Estimates from a network trained on simulations (not calculations):

* cubic RbAu(110)/cuprite Cu2O(111) junction: ML-r2SCAN+rVV10 (remark: this method failed a lab check) work of interfacial separation 1.15 J/m^2
* Pm-3m CsBr(110) on Fm-3m CaO(100): ML-r2SCAN+rVV10 (remark: this method failed a lab check) work of interfacial separation 0.29 J/m^2